Estimates from a network trained on simulations for materials that may not exist (not first-principles results).

YGe3(010) (Cmcm)/Ag2F(01-11) (P-3m1) interface by ML-r2SCAN+rVV10 (remark: this method failed a lab check) -> work of separation W_sep 2.60 J m-2
BiRhAs2Te6 [R3] by ML-hybrid DFT (HSE06) -> estimated electronic band gap 0.82 eV
Pa3Te4S2I2Br [Ccce] by ML-r2SCAN+rVV10 -> formation energy from the elements -1.26 eV per atom
In2O3(110) (Ia-3)/CaBr2(100) (Pnnm) by ML-r2SCAN+rVV10 with HSE06 band edges -> ΔEv (film relative to the substrate) -0.47 eV